| formula | functional | unrelaxed work of separation W<sub>sep</sub> [J m⁻²] |
|---|---|---|
| monolayer MoSSe (Se side down) on NbN(100) | ML-r2SCAN+rVV10 | 0.95 |